Neural-network predictions.

Within ML-r2SCAN, non-crystalline Ge₅₈Te₁₆Se₂₆ (remark: a learned potential made the glass) is found to have a low-frequency dielectric constant of 24.9.
Pm-3m SrZrO3(110) on P-4m2 AlInP2(100) [zincblende (110)] was studied in ML-r2SCAN+rVV10 with HSE06 band edges, where its VBO (SrZrO₃ − AlInP₂) equals -2.90 eV.
Within ML-r2SCAN+rVV10, GeO₂(100) (rutile structure) with a Pd(111) overlayer (remark: this method failed a lab check) is found to have an interfacial cleavage energy of 0.70 J/m2.
AlSbTeO₆ [P312] was studied in ML-r2SCAN, where its estimated band gap equals 2.04 eV.
Within an ML model of a dielectric-dependent hybrid+SOC, the AgNbO₃/Sr₀.₅Pb₀.₅HfO₃ heterojunction, (001) orientation, at the in-plane lattice constant of LaGa₀.₅Y₀.₅O₃ (remark: this method failed a lab check) is found to have a CBO (Sr₀.₅Pb₀.₅HfO₃ − AgNbO₃) of 2.01 eV.
K₃Tb(PO₄)₂ [P3̄m1] was studied in ML-r2SCAN, where its isotope-pure κph at room temperature, averaged over directions (BTE, r2SCAN) equals 1.12 W/m-K.
ZnBeHfSe₄ [Imma] was studied in ML-r2SCAN, where its effective mass of a hole (m*h) equals 0.57 m₀.
SrMnCl₄ [I4₁/amd] was studied in ML-r2SCAN+U+rVV10, where its estimated band gap equals 4.94 eV.